Estimates, from a fitted model

Columns: ML-estimated bulk modulus B [gigapascals]; ML-estimated modulus of rigidity [gigapascals]; ML-estimated total thermal conductivity [W/(m K)]
GeAsO4: 36.8, 25.1, 5.5
Ag0.85Sn0.15: 91, 25.6, 69
Zn22F3: 75, 35.8, 33.2
RbCuBr3: 15.2, 7.0, 0.66
ZnTiCl6: 16.8, 10.9, 1.08
Sr2CdWS6: 51, 21.8, 0.98
Ce7Al3: 34.2, 18.7, 3.26
MnIn2N3: 152, 71, 14.3
CsSm2F7: 56, 26.9, 1.62
Ca2NiI6: 16.1, 8.3, 1.15
Tl2C4O2N2F2S: 16.9, 8.3, 0.91
Ba2Si2NiO7 (P-421m): 99, 44.9, 2.69
K2VBiSb2O10: 66, 35.8, 1.39
Fe2CoS3: 68, 35.0, 3.58
HoMn4In8: 70, 39.9, 11.2
Be2Ge (Fm-3m, No. 225): 101, 95, 39.0